Surrogate-model predictions

We ran ML-predicted r2SCAN+rVV10 on Pmn21 WTe2(001) on P63/mmc Os(0001) and found that its work of separation W<sub>sep</sub> is 1.6 J/m². When a V<sub>6</sub>C<sub>5</sub>(0001)/PtIn<sub>2</sub>(111) stack is calculated with ML-predicted r2SCAN+rVV10, the work of separation W<sub>sep</sub> is 2.2 J/m². We ran ML-predicted r2SCAN+rVV10 on a LaMg(100)/InGaN<sub>2</sub>(010) [wurtzite (10-10)] stack (remark: this method failed a lab check: work of separation) and found that its work of separation W<sub>sep</sub> is 2.6 J/m². We ran ML-predicted r2SCAN+rVV10 on a Ni<sub>3</sub>Sn<sub>4</sub>(100)/LaMg(100) stack and found that its work of separation W<sub>sep</sub> is 2.8 J/m².